formula  method  remark  work of separation [J m⁻²]
thulium nitride (100) with a red lead (100) overlayer  ML-r2SCAN+rVV10  this method failed a lab check  1.06